Surrogate-model predictions

Task: estimate the ML-estimated HSE06 result for the (Be_i + Co_i) complex in o-HfO2 (space group Pca21, orthorhombic) (remark: shallow levels aren't counted).
Answer: transition level above valence band (+3/+1) 4.04 eV